Learned estimates of DFT results for materials that may not exist:

Au₃Cu/AlAs(001) metal-semiconductor junction | ML-r2SCAN | interface energy E_int: 0.48 J m-2
Mn₁₂Ta (#139) | ML-r2SCAN | heat of formation: 0.10 eV per atom
In₃V₂Ho₃Se₁₂ (#62) | ML-r2SCAN, without spin-orbit coupling, averaged at 300 K, over all directions | mean hole effective mass m_h*: 3.12 m0
NbIr on ZnO(10-10) | ML-r2SCAN with HSE06 band edges (remark: this method failed a lab check) | electron Schottky barrier: -0.15 eV
Cu(111)/ML HfS₂ junction | ML-r2SCAN+rVV10 | work of adhesion W_adh for rigid separation: 0.96 J m-2
RhMg₂ScBa (#123) | ML-r2SCAN | bulk modulus: 46.9 GPa
film of a-NbTaO₅ on Ga₂AsP | ML-r2SCAN with hybrid band edges (remark: a learned potential made the glass; this method failed a lab check) | electron barrier height: 0.30 eV
stack of two AgAs₂Cl monolayers | ML-r2SCAN+rVV10 (remark: this method failed a lab check) | reversible work of separation per unit interface area: 0.317 J m-2
amorphous Sb23Na32S45 | ML-r2SCAN with HSE06's shift (remark: a learned potential made the glass; this method failed a lab check) | estimated Tauc optical gap: 2.01 eV
K4Dy3YS8 (R-3m), (0001) surface | ML-r2SCAN | γ_surf: 0.55 J m-2
BiCu₅La₁₂ (#71) | ML-r2SCAN | plasma frequency: 1.75 eV
zircon-type ZrSiO₄(101)–Fe(110) interface | ML-r2SCAN+rVV10 (remark: this method failed a lab check) | interfacial cleavage energy: 1.59 J m-2